ML-r2SCAN+rVV10 gives the Rh (100)–ML GeS interface an unrelaxed work of separation W_sep of 3.80 J/m2.